Approximate values: calculated results with some random noise added.

Going by approximate r²SCAN+rVV10 with HSE06 band edges, the conduction offset (film less substrate) for Fm-3m CeO2(111) on R-3m RbErO2(0001) (remark: 4f levels left out) should be -3.3 eV.
The migration barrier (in all three dimensions) obtained with approximate HSE for Cu interstitial migration in GaP (singly positive) is about 0.8 eV.
Note on the In0.25Ga0.75N-on-GaN(0001) heterointerface: valence band offset (In0.25Ga0.75N less GaN) with approximate HSE is about 0.19 eV.
In approximate r²SCAN+rVV10 with HSE06 band edges, the valence offset (film less substrate) associated with the tetragonal AlGaAs2(001) [zincblende (100)]/tetragonal MgGeP2(001) heterojunction is -0.04 eV.
The predicted migration barrier (along [0 0 1]) for Au interstitial migration in Si2N2O (Cmc2_1, orthorhombic, orthorhombic, singly negative), using approximate r²SCAN, is 0.40 eV.
Note that the approximate HSE binding energy (positive if they attract) (Fermi level at the conduction band's bottom) for the Si–Ti complex (Si(Zr)–Ti(Zr)) in monoclinic ZrO2 (remark: some electrons of Si_Zr–Ti_Zr(-3) may be the host's own; some electrons of Si_Zr(-2) may be the host's own) is about 0.06 eV.
The approximate r²SCAN+rVV10 with HSE06 band edges data give the electron barrier for the Ru(0001)/rock salt-structured LiF(110) interface as about 6.0 eV.
If you need the solute-vacancy binding energy (positive if they attract) for Ni migration by the vacancy mechanism in Rh (Fm-3m, fcc, on Rh's site, paired with a vacancy of Rh), approximate r²SCAN gives 0.0 eV.
Turning to K interstitial migration in ZnTe (singly positive) (remark: The lowest form's or the saddle's largest moves, in the smaller cell and then in HSE06, add up to over 0.8 Å, so HSE06's value is less sure), the approximate HSE migration barrier (in all three dimensions) amounts to about 1.15 eV.
The approximate PBE0 value of the binding energy (positive if they attract) (Ca_Hf(-2) + Ti_Hf(-1) → Ca_Hf–Ti_Hf(-3)) for Ca on Hf's site next to Ti on Hf's site in monoclinic HfO2 (P21/c) is -0.22 eV.
If you need the electron barrier from the lower sheet into the upper for SnS2 on BiOI, approximate r²SCAN+rVV10 with HSE06 band edges gives about -0.01 eV.
Next is Al on Sc's site next to Mg on Sc's site in cubic Sc2O3 (Ia-3), where approximate HSE puts the binding energy (positive if they attract) (between neutral defects) at about 0.4 eV.
In the approximate r²SCAN description of vanadium (V, which isn't a vacancy) on Si's site next to interstitial H in 4H-SiC (P63mc), the binding energy (positive if they attract) (vanadium_Si(+1) + H_i(+1) → vanadium_Si–H_i(+2)) is 0.4 eV.
Note on the In–vacancy complex (In(Ga)–V(Ga)) in monoclinic Ga2O3 (remark: In_Ga–v_Ga can rearrange into a lower defect; the host may rearrange around v_Ga(-2); v_Ga can rearrange into a lower defect): binding energy (positive if they attract) (In_Ga(0) + v_Ga(-2) → In_Ga–v_Ga(-2)) with approximate HSE is about 0.1 eV.
If you need the segregation energy (from the interior of Si) for Cu as an interstitial at the interface of Si on Si0.75Ge0.25(001) (1.66×10¹⁴ per cm²) (remark: the alloy is an ordered stand-in), approximate HSE gives about -0.02 eV.
